Estimates only: a machine-learned model predicted what each named method would give, and no value below is a calculation or measurement. Some random noise has been added.

[surrogate DFT-HSE06] The pair binding energy (energy released on pairing) for neutral pair from neutral constituents for a fluorine–hydrogen defect pair (F$_{\mathrm{S}}$–H$_{\mathrm{i}}$) in molybdenite (MoS$_{2}$) (P6$_{3}$/mmc) is about 0.9 eV.
Surrogate DFT-r2SCAN predicts the separation energy per unit area (after relaxation, impurity kept on the side that minimizes the energy) for Rh(111) in contact with fluorite-structured ThO<sub>2</sub>(111) across an interface containing S at a coverage of 3/4 ML (remark: not checked against measurements) to be 0.25 J/m^2.
Based on surrogate DFT-HSE06, the E_bind (> 0 is attractive) for neutral pair from neutral constituents for Co_C-Tiᵢ in cubic carbon (C) (Fd3̄m, No. 227) is estimated at about 5.9 eV.
Density functional theory with surrogate DFT-r2SCAN puts the relaxed work of separation for the Pb(111)-on-X1 oxyorthosilicate-structured La<sub>2</sub>SiO<sub>5</sub>(100) interface carrying 1/3 ML of O (remark: not checked against measurements) at 0.6 J/m^2.
In the case of the Pd(001)/C-terminated tungsten carbide-structured WC(0001) boundary decorated with 9.1 atoms of Cl per square nanometre (remark: not checked against measurements), the impurity-modified work of separation from surrogate DFT-r2SCAN is 0.4 J/m^2.
The table lists the surrogate DFT-r2SCAN work of separation (relaxed separated slabs minus the joined interface, per unit area, with the impurity on its preferred side) for FeB-structured TiSi(110) coated with Au(001), with 6.3 atoms of Al per square nanometre at the boundary (remark: not checked against measurements) as 1.8 J/m^2.
The binding energy of the complex for neutral pair from neutral constituents (isolated defects minus complex) for Bi on N's site next to Y on B's site in h-BN (P63/mmc), according to surrogate DFT-HSE06, is 2.86 eV.
In the case of BaO-terminated cubic perovskite-structured BaSnO<sub>3</sub>(001) covered first with Mg at a dose of 5.9e14 cm^-2 and then with Pd(111) (remark: this method failed a lab check: a work of adhesion's change between two substrates), the separation energy per unit area (after relaxation, impurity kept on the side that minimizes the energy) from surrogate r²SCAN+rVV10 is 2.29 J/m^2.
In this work, the binding energy of the complex for neutral pair from neutral constituents (positive if bound) for a complex of P on the Ge site and the Ni interstitial in zinc-blende SiGe (an ordered alloy) at the surrogate DFT-HSE06 level is about 0.6 eV.
For W(110)/N-terminated TaN(10-12) (tungsten carbide type) with 2.3e14 S atoms per square centimetre between film and substrate (remark: this method has passed no lab check, and failed one on pairs that react), surrogate r²SCAN+rVV10 gives the relaxed interfacial work of separation as 2.6 J/m^2.
For the Au(111)/pseudobrookite-structured Ta<sub>3</sub>N<sub>5</sub>(011) junction incorporating 4.5e14 atoms/cm² of Zr (remark: not checked against measurements), we find the surrogate DFT-r2SCAN relaxed work of separation (cost per unit area of detaching the film, with the impurity on the more favourable face) to be about 1.5 J/m^2.
Turning to the Au–Ru complex (Au_i–Ru_i) in antiferrodistortive SrTiO3, the surrogate DFT-HSE06 binding energy of the complex (neutral defects, isolated defects minus complex) amounts to 2.09 eV.
What does surrogate DFT-r2SCAN give for the segregation energy (negative when the best interface site is more stable than a site inside the semiconductor) of the Ti<sub>2</sub>In<sub>5</sub>/Si(001) interface with S on a host lattice site (remark: an idealized interface)? -3.2 eV.
Modelling a defect pair of Ga on a lattice site and Pd on a lattice site in Si with surrogate DFT-HSE06, one finds that the E_b (neutral pair from neutral constituents, > 0 is attractive) is about 0.5 eV.
For the Al_i defect at the Si(110) face beneath a layer of NiSi<sub>2</sub> (fluorite type) (remark: an idealized interface), we find the surrogate DFT-r2SCAN segregation energy (best interface site versus semiconductor bulk, negative values favour pile-up) to be -1.1 eV.
Property: segregation energy; system: Be occupying one Si site at the interface of EuSi<sub>2</sub> (ThSi2 type) on SiGe(001) (remark: an idealized interface); surrogate DFT-r2SCAN value: -0.8 eV.
